## K0.5Ag0.5Nb0.5Sb0.5O3/SrSnO3 on a (001) PbSnO3 substrate
an ML model of a dielectric-dependent hybrid+SOC results
remark: this method failed a lab check
conduction band offset (second layer relative to the first layer): -0.31 eV

## PbHf0.25Ge0.75O3/CaSnO3 on a (001) LSAT substrate
an ML model of a dielectric-dependent hybrid+SOC results
remark: this method failed a lab check
conduction band offset (second layer relative to the first layer): 0.67 eV

## β-Al0.75In0.5Ga0.75O3/β-Al1.25In0.25Ga0.5O3 on a (−201) β-Al0.5Ga1.5O3 substrate
an ML model of a dielectric-dependent hybrid+SOC results
remark: this method failed a lab check
conduction band offset (second layer relative to the first layer): 0.61 eV

## SrZr0.5Ti0.5O3/KTaO3 on a (001) LaAlO3 substrate
an ML model of a dielectric-dependent hybrid+SOC results
remark: this method failed a lab check
conduction band offset (second layer relative to the first layer): -0.90 eV

## NaTaO3/K0.5Ag0.5NbO3 on SrTiO3(001)
an ML model of a dielectric-dependent hybrid+SOC results
remark: this method failed a lab check
conduction band offset (second layer relative to the first layer): -1.04 eV

## Ba0.5Sr0.5Zr0.25Hf0.75O3/LaScO3 on a (001) SrTiO3 substrate
an ML model of a dielectric-dependent hybrid+SOC results
remark: this method failed a lab check
conduction band offset (second layer relative to the first layer): 0.90 eV

## CaSnO3/LaScO3 on a (001) NaNbO3 substrate
an ML model of a dielectric-dependent hybrid+SOC results
remark: this method failed a lab check
conduction band offset (second layer relative to the first layer): 1.93 eV

## SrTi0.25Ge0.75O3/La0.5Bi0.5Al0.25Sc0.75O3 on a (001) SrZrO3 substrate
an ML model of a dielectric-dependent hybrid+SOC results
remark: this method failed a lab check
conduction band offset (second layer relative to the first layer): 0.87 eV

## β-Al1.5Ga0.5O3/β-Al0.75In0.25GaO3 on a (−201) β-AlIn0.5Ga0.5O3 substrate
an ML model of a dielectric-dependent hybrid+SOC results
remark: this method failed a lab check
conduction band offset (second layer relative to the first layer): -0.62 eV

## NaSbO3/NaTaO3 on KTaO3(001)
an ML model of a dielectric-dependent hybrid+SOC results
remark: this method failed a lab check
conduction band offset (second layer relative to the first layer): 1.66 eV

## K0.5Na0.5TaO3/Ba0.5Sr0.5HfO3 on PbZr0.75Sn0.25O3(001)
an ML model of a dielectric-dependent hybrid+SOC results
remark: this method failed a lab check
conduction band offset (second layer relative to the first layer): 1.95 eV

## β-Al0.5Ga1.5O3/β-Al1.25In0.25Ga0.5O3 on a (010) β-Al1.25Ga0.75O3 substrate
an ML model of a dielectric-dependent hybrid+SOC results
remark: this method failed a lab check
conduction band offset (second layer relative to the first layer): 0.21 eV

## PbZr0.25Ti0.75O3/NaSbO3 on a (001) SrHf0.75Ti0.25O3 substrate
an ML model of a dielectric-dependent hybrid+SOC results
remark: this method failed a lab check
conduction band offset (second layer relative to the first layer): -1.26 eV

## β-Al0.5In0.5GaO3/β-Ga2O3 on a (010) β-Al0.5In0.25Ga1.25O3 substrate
an ML model of a dielectric-dependent hybrid+SOC results
remark: this method failed a lab check
conduction band offset (second layer relative to the first layer): 0.08 eV

## La0.5Bi0.5Al0.5Sc0.5O3/NaNbO3 on a (001) YInO3 substrate
an ML model of a dielectric-dependent hybrid+SOC results
remark: this method failed a lab check
conduction band offset (second layer relative to the first layer): -1.02 eV

## β-AlGaO3/β-Al0.75Ga1.25O3 on a (010) β-AlIn0.25Ga0.75O3 substrate
an ML model of a dielectric-dependent hybrid+SOC results
remark: this method failed a lab check
conduction band offset (second layer relative to the first layer): -0.32 eV